Formula; Symmetry; Case; Method; Remark; Trap level Et − Ev (+/0) [eV]
tetragonal LiSnLaO₄; I4̄; oxygen-site vacancy (V_{O}); ML-HSE06 hybrid DFT; further charges may be stable; 2.4
beta-strontium monoaluminate; P6₃; platinum replacing strontium (Pt_{Sr}); ML-r²SCAN with HSE06 band edges; further charges may be stable; 1.5
orthorhombic TlFCO₂; Pnna; lead replacing thallium (Pb_{Tl}); ML-r²SCAN with HSE06 band edges; further charges may be stable; 3.8
orthorhombic barium zirconium oxide (BaZrO₃); Pnma; antisite zirconium on the barium sublattice (Zr_{Ba}); ML-HSE06 hybrid DFT; further charges may be stable; 4.7
NaPO3; P-1; interstitial Hf; ML-DD-RSH-CAM; further charges may be stable; 7.6
Ca3ThSi2N6; C2/m; Nb on Th's site; ML-r²SCAN with HSE06 band edges; further charges may be stable; 2.2
tetragonal Be₄Te₃S; P4̄m2; interstitial tellurium (Teᵢ); ML-r²SCAN with HSE06 band edges; further charges may be stable; 0.4
Ba2GeO4; Pnma; interstitial Ba; ML-HSE06 hybrid DFT; further charges may be stable; 4.7
monoclinic Ba₂MgO₃; C2/c; nitrogen replacing oxygen (N_{O}); ML-HSE06 hybrid DFT; further charges may be stable; 1.3
orthorhombic NaCl·H₂O; Cmcm; interstitial chlorine (Clᵢ); ML-r²SCAN with HSE06 band edges; further charges may be stable; 2.1
orthorhombic BT2 (BaTi₂O₅); Pnma; chlorine replacing oxygen (Cl_{O}); ML-r²SCAN with HSE06 band edges; further charges may be stable; 3.9
monoclinic Mg₂Si₂AsP₃; C2; arsenic-site vacancy (V_{As}); ML-HSE06 hybrid DFT; further charges may be stable; 0.9